Estimated by a model fitted to DFT

With surrogate HSE06, we obtain for interstitial Co next to interstitial Na in HfO2 in Pca21 (remark: shallow levels aren't counted) a (0/+) level relative to the valence band maximum of 4.77 eV.
Calculations on a F substitutional on C complexed with a Mg substitutional on Si in 4H-SiC with ML-estimated HSE06 yield a binding energy of the complex for neutral defects (positive if bound) of 5.74 eV.